# ML estimates for real and hypothetical materials (not simulated directly)

Q: What does ML-DD-RSH-CAM give for an oxygen monovacancy in Sr₂P₂TeO₉ (P1̄, No. 2) (remark: further charges may be stable)?
A: The transition level above valence band (+1/0) is 4.11 eV.

Q: What does ML-r²SCAN+rVV10 with HSE06 band edges give for a tellurium monovacancy in Ba₄In₂Te₂Se₅ (P4/mbm, No. 127) (remark: further charges may be stable)?
A: The transition level above valence band (+1/0) is 0.60 eV.

Task: estimate the ML-r²SCAN with HSE06 band edges result for a tellurium monovacancy in Hf₇TeO₁₆ (C2, No. 5) (remark: further charges may be stable).
Answer: transition level above valence band (+1/0) 0.95 eV

Task: estimate the ML-r²SCAN+rVV10 with HSE06 band edges result for Te on Sb's site in Sb2TeS2 (R3m) (remark: further charges may be stable).
Answer: transition level above valence band (+1/0) 0.86 eV

Q: What does ML-r²SCAN with HSE06 band edges give for a magnesium monovacancy in ordered MgSn₀.₉₃₇₅Ge₀.₀₆₂₅P₂ (I4̄, No. 82) (remark: further charges may be stable)?
A: The transition level above valence band (+1/0) is 0.73 eV.

Task: estimate the ML-r²SCAN with HSE06 band edges result for interstitial N in Si2(WN2)N2 (Aea2) (remark: further charges may be stable).
Answer: transition level above valence band (+1/0) 0.47 eV

Task: estimate the ML-r²SCAN with HSE06 band edges result for a carbon atom occupying a gallium lattice site in FeGa₃ (iron trigallide) (P4₂/mnm, No. 136) (remark: further charges may be stable).
Answer: transition level above valence band (+1/0) 0.84 eV

Task: estimate the ML-HSE06 result for F on O's site in In6UO12 (R-3) (remark: further charges may be stable).
Answer: transition level above valence band (+1/0) 2.81 eV